Values estimated by a neural network for real and hypothetical materials

Ag6SiCd5O24 (space group I-4m2)
functional: ML-r2SCAN+U
shear modulus: 37 GPa

Li₅Si₂B₁₂ (space group No. 5)
functional: ML-r2SCAN
shear modulus: 71 GPa